Output of a DFT surrogate for known or invented materials (not simulated directly):

[ML-r2SCAN+D4] Ba₂BSb₃O₉ (Cc, No. 9): G-modulus = 31.9 GPa
[ML-r2SCAN+rVV10] amorphous Si52Pt32Y16 oxynitride with 44% N (remark: a learned potential made the glass): elastic modulus (E) = 120 GPa
[ML-r2SCAN+rVV10] La(111) on BaO-ended BaTiO3(001) (cubic perovskite structure) (remark: this method failed a lab check): W_sep = 1.12 J/m2
[ML-DFT-r2SCAN] Au₂SrGa₂ (Immm, No. 71): Drude plasma energy ħΩ_p = 5.43 eV
[ML-DFT-r2SCAN] Sr₃RuH₇ (P4₂/mnm, No. 136) (remark: without LO-TO splitting): maximum zone-center phonon frequency (no LO-TO splitting) = 1680 1/cm
[ML-r2SCAN+rVV10] LaCd(110) [Pm3̄m] on WN(0001) [P6̄m2] (remark: this method failed a lab check): W_sep = 4.06 J/m2
[ML-r2SCAN+rVV10] amorphous Al65Zn35 oxide (remark: a learned potential made the glass): elastic modulus (E) = 126 GPa
[ML-DFT-r2SCAN] (130) Y₂Au₂Sn₃ surface (Cmcm, No. 63): surface energy σ = 0.73 J/m2